Estimates, from a fitted model

ML-estimated average atomic volume [Å³]:
Ba₃B₁.₈₈Sb₀.₁₂S₆ 25.5
Na₀.₀₅Nd₂B₆H₅.₉₅O₁₅ (C2/c, no. 15) 9.40
SiCa₄Br₄O₄ 20.4
Ca2Zn2TeBr2O6 16.96
Ce2ZnFeO6 12.12
AuCuNa₂O₂ 16.50
PNi₀.₉₈Cu₀.₀₂S 14.31
AgNb₂KSe₄ (Cmc2₁, no. 36) 22.8
GaH₅SN₂Cl 12.74
Cu₂In₂MgS₆ 20.5
Bi3RbF 31.3
Nb3Te10F3 26.3
CsTeH₆C₂Cl₃ 17.94
NaNbB2O6 (Pmn21) 11.50
AlBa2BS5 24.8
Gd₂ErClO₄ 16.59
GaCsI₄ (P2₁/c, no. 14) 45.7
Ce2Pt2Si 22.3
Y2CdF8 12.66
VNaBaO₄ 15.33
Cr₂LuKO₈ 15.03
Al₂Sr₂Na₂IO₄F₉ 13.42
ScRb₂F₅ 18.81
TiSrSiO₅ 12.17